| Formula | Space group | Method | Daylight through a 10 nm film [%] |
|---|---|---|---|
| monoclinic Ba4SiP7Os8 | C2/c | ML-r2SCAN | 31.9 |